* B$_{2}$O$_{6}$PoSr in R$\bar{3}$: ML-r²SCAN electron mass (along c) 2.72 m_e